Calculated results with some random noise added

| formula | symmetry | case | method | remark | result |
|---|---|---|---|---|---|
| 4H-SiC | P63mc | Mg on Si's site next to Mg on Si's site | approximate HSE06 | Mg_Si–Mg_Si can rearrange into a lower defect | fixed-charge binding energy (q = -3) -0.81 eV |
| wurtzite GaN | P63mc | nearest-neighbour configuration of the V_Ga defect and Ca on the Ga sublattice | approximate HSE06 | the host may rearrange around Ca_Ga–v_Ga(0); Ca_Ga–v_Ga can rearrange into a lower defect | complex binding energy with E_F at mid-gap 0.64 eV |
| HfZrO4 | Pc | nearest-neighbour configuration of substitutional La on the Hf site and the Al-on-Zr substitution, an ordered alloy | approximate HSE06 | the host may rearrange around Al_Zr–La_Hf(0) | binding energy of the 0 complex 1.54 eV |
| HfO2 | Pca21 | one Sr atom in place of a host Hf atom immediately neighbouring the Si-on-Hf substitution | approximate HSE06 | the host may rearrange around Si_Hf–Sr_Hf(0) | energy released by the reaction Si_Hf(0) + Sr_Hf(0) → Si_Hf–Sr_Hf(0) 1.46 eV |